Crystal	Theory	Valence band step from Ag2BaSnS4 to C [eV]
film of cubic C(100) on orthorhombic Ag2BaSnS4(001), coincidence cell 2	ML-r2SCAN+rVV10 with HSE06 band edges	-1.12